Estimates, from a fitted model

For each compound: ML-estimated fundamental band gap [eV]; ML-estimated Debye temperature [K]
SnPdO3 is 1.8, 399
Na0.495Ag0.005GePb1.75S4 is 2.0, 195
SrCa2V2O8 is 3.6, 424
K3Cr2Sb3S12 is 1.4, 214
Ba2TmTaO6 (Fm-3m, no. 225) is 4.5, 430
KAgSe2 (I-42d) is 1.4, 164
YCd6Se8 is 1.8, 188
RbLiZnS2 is 3.8, 300
Sn0.0049Mn0.4881Fe2.473O4 is 1.6, 522
Ag2TeCl6 (P21/c, no. 14) is 2.7, 146
NaTa2PS10 is 2.0, 204
Cd3FeTe4 is 1.4, 165
Si0.84Ga0.16 is 0.74, 516
PRhS is 1.4, 504
LiBiO3 is 2.4, 369
Bi2Ba(SeO3)4 is 3.7, 231
HgGeN2 is 1.6, 342
Na4CrTaO6 (C2/c, no. 15) is 2.8, 473
AgCd2AlSe4 (F-43m) is 1.8, 191
V2Pb4S6O21 is 3.1, 280
Bi1.76Sc0.24Te1.3S1.7 is 0.41, 176
SrGd1.5Eu0.5O4 is 3.7, 375
Ag3As0.17Sb0.83S3 is 2.0, 130
BaVCo2PO8 is 2.2, 390